TiRh₃/3C-SiC(110) / ML-r²SCAN with HSE06 band edges (remark: this method failed a lab check) / barrier height ΦBn: 0.7 eV
V17Fe3Si12 (Amm2) / ML-r2SCAN / E_form: -0.6 eV/atom
tetragonal WSi₂(110)/rhombohedral CdCl₂(0001) Schottky contact / ML-r²SCAN+rVV10 with HSE06 band edges (remark: this method failed a lab check) / barrier height ΦBn: 0.4 eV
non-crystalline Zn₀.₄₂Si₀.₃₉Ge₀.₁₉Ox / ML-r²SCAN+rVV10 (remark: a learned potential made the glass) / Young modulus: 70 GPa